Learned estimates of DFT results for materials that may not exist (not first-principles results).

With ML-r2SCAN+rVV10 with HSE06 band edges, we obtain for an arsenic dopant on a tellurium site in bismuth telluride (R$\bar{3}$m) (remark: further charges may be stable) a (0/1-) thermodynamic transition level above the valence band edge of 0.00 eV. With ML-r2SCAN meta-GGA, we obtain for CrIn$_2$Tm$_4$ (I4/mcm) a B$_0$ of 58 GPa. With ML-r2SCAN meta-GGA, we obtain for Ca$_3$Pt$_4$Sr$_2$ (P2$_1$/c) a predicted energy band gap of 0.00 eV. With ML-HSE06 with spin–orbit coupling, we obtain for the In$_x$Al$_{1-x}$As (x = 0.75)/In$_{0.1875}$Al$_{0.8125}$As$_{0.375}$Sb$_{0.625}$ heterojunction (substrate: ZnSe$_{0.0625}$Te$_{0.9375}$(001)) (remark: this method failed a lab check) a conduction-band edge of In$_{0.1875}$Al$_{0.8125}$As$_{0.375}$Sb$_{0.625}$ above that of In$_{0.75}$Al$_{0.25}$As of 0.98 eV.